Machine-learning estimates, not calculations

Q: What does ML-predicted HSE06 give for Si occupying one Hf site and an interstitial N atom side by side in HfO2 in Pca21?
A: The binding energy (positive if they attract) (Fermi level at the host's own trapped hole's level) is 1.44 eV.